Surrogate-model predictions (not simulated directly):

[ML-r2SCAN] PdTiSe4 [P2/m], (12-2) surface: S adsorption energy (r2SCAN) = 0.15 eV
[ML-r2SCAN] BaLa₃Mn₄O₁₂ [Pmm2], (100) face: OOH adsorption energy (r2SCAN) = 2.89 eV